Machine-learning estimates, not calculations

estimated r2SCAN+rVV10 predicts that a cubic InSb(110)/trigonal BeF₂(011̄1) junction has a work of separation of 0.53 J/m².